Formula	Symmetry	Case	Method	Remark	Result
Re(0001)–SnS2 monolayer interface	-	-	ML-r2SCAN+rVV10 with HSE06 band edges	this method failed a lab check	n-type Schottky barrier height 0.83 eV
triclinic La2Mo2O7(TeO3)2	#2	-	ML-DFT-r2SCAN	-	formation energy per atom -2.35 eV per atom
tetragonal LaAgOS (001) surface	#129	from the bulk band edges	ML-DFT-HSE06	-	IP 5.59 eV
NiN2O2F4	P21/c	-	ML-DFT-r2SCAN	-	direction-averaged phonon thermal conductivity of the isotopically pure crystal at 300 K from the Boltzmann transport equation with r2SCAN 3.10 W/mK
monoclinic Ni2Zr2WO6(FeO3)2	#5	-	ML-DFT-r2SCAN	-	shear modulus 67 GPa
Ga0.8125In0.1875As–Al0.375In0.625P heterointerface, pseudomorphic on GaAs(001)	-	-	ML-HSE06 with spin–orbit coupling	this method failed a lab check	valence band offset of In0.1875Ga0.8125As with respect to In0.625Al0.375P 0.69 eV
amorphous Ta82W18 oxide	-	-	ML-r2SCAN+rVV10	a learned potential made the glass	density 6.99 g/cm³
amorphous Si88Ge12 oxide	-	-	ML-r2SCAN with HSE06's shift	a learned potential made the glass; this method failed a lab check	predicted Tauc band gap 6.48 eV
NiSb/CdZnTe2(001) stack	-	-	ML-DFT-r2SCAN	-	interfacial energy 0.82 J/m^2
SrSnO3/Ba0.5Pb0.5TiO3 on SrZr0.25Sn0.75O3(001)	-	-	an ML model of a dielectric-dependent hybrid with spin–orbit coupling	this method failed a lab check	conduction band offset of Ba0.5Pb0.5TiO3 with respect to SrSnO3 -0.27 eV
P-1 HfZrO4(101) [baddeleyite (-101)] on Pc Ag2ZnSiO4(010)	-	-	ML-r2SCAN+rVV10	this method failed a lab check	work of separation per unit area 1.66 J/m^2
AgGaS2(101)/InN(11-20) heterojunction	-	-	ML-r2SCAN+rVV10 with HSE06 band edges	-	valence band offset of AgGaS2 with respect to InN 0.22 eV